Values estimated by a neural network for materials that may not exist (not calculations).

- GeNi₃S₄ (C2, No. 5), Ge interstitial: ML-r2SCAN with HSE06 band edges (remark: further charges may be stable) transition level above valence band (+1/0) 0.84 eV
- Ti₂N (110) on a hexagonal CdSe (10-10) substrate: ML-r2SCAN+rVV10 with HSE06 band edges (remark: this method failed a lab check) electron barrier -0.18 eV